Surrogate-model predictions

Formula	Space group	Case	Functional	Remark	Result
alpha-quartz silicon(IV) oxide	P3221	defect pair of Si-site P and Si-site Be (P_Si–Be_Si)	ML-predicted HSE06	shallow levels aren't counted	transition level ε(+/0) measured from the VBM 1.08 eV
molybdenite (molybdenum(IV) sulfide)	P63/mmc	defect pair of a Mo vacancy and Mo-site Mn (V_Mo–Mn_Mo)	ML-HSE06	shallow levels aren't counted	transition level ε(0/-) measured from the VBM 0.27 eV
beta-trisilicon tetranitride	-	defect pair of H at an interstitial site and Si-site Ga (H_i–Ga_Si)	ML-estimated HSE06	shallow levels aren't counted	transition level ε(0/2-) measured from the VBM 4.04 eV
2H-WSe2	P63/mmc	B on W's site next to Ni on W's site	surrogate HSE06	shallow levels aren't counted	transition level ε(0/-) measured from the VBM 0.35 eV